* Os2SeS3 (P-6m2), neutral Os vacancy, Os-rich: ML-r2SCAN+rVV10 formation energy 1.9 eV